ML-r2SCAN+U gives cubic Mn2TiO4 in Fd-3m a universal anisotropy index A^U of 0.161.